Rough figures, taken from calculations and perturbed at random

wurtzite GaN (space group P63mc), In on Ga's site next to Zn on Ga's site by approximate hybrid DFT (HSE06) -> association energy (positive if bound) for neutral pair from neutral constituents -0.3 eV